Learned estimates of DFT results for real and hypothetical materials (not calculations)

## VPSe2S2 [C2/m]
ML-r2SCAN+rVV10 results
Poisson ratio: 0.25

## Ca2Sr(CO3)3 [P31c]
ML-r2SCAN meta-GGA results
Poisson ratio: 0.34

## Nb2Mn [Fmmm]
ML-r2SCAN meta-GGA results
Poisson ratio: 0.34

## Sr2EuWO6 [Fm-3m]
ML-r2SCAN meta-GGA results
Poisson ratio: 0.31

## Cd4B [P4/nmm]
ML-r2SCAN meta-GGA results
Poisson ratio: 0.35

## LaRhZn [Pnma]
ML-r2SCAN meta-GGA results
Poisson ratio: 0.37

## BaSrMnIrO6 [I4/m]
ML-r2SCAN+U results
Poisson ratio: 0.30

## Hf4WAu [P4/mmm]
ML-r2SCAN meta-GGA results
Poisson ratio: 0.33